All results below come from a machine-learned surrogate that estimates what the named method would give; none is a calculation or measurement. Some random noise has been added.

Method: ML-HSE06; property: binding energy; structure: one B atom in an interstitial position directly beside H on the O sublattice in HfZrO4 (Pc) (remark: all defects neutral); value: 0.85 eV.
At the ML-HSE06 level, the defect-defect binding energy for the nearest-neighbour configuration of an added vanadium atom on top of the layer and one Cu atom in place of a host Te atom in monolayer MoTe2 (remark: all defects neutral) is 0.7 eV.
ML-HSE06 predicts the defect-defect binding energy for a complex of Sr substituting for Sc and In occupying one Sc site at nearest-neighbour separation in bixbyite Sc2O3 (remark: all defects neutral) to be 0.2 eV.
This section concerns SiO2 (P3221) containing a single Zr interstitial and one F atom in an interstitial position as nearest neighbours (remark: all defects neutral), whose pairwise binding energy in ML-HSE06 is 6.8 eV.
